ML-r2SCAN predicts that SrHfMg3In [I4mm, No. 107] has a plasma frequency ω_p of 3.12 eV.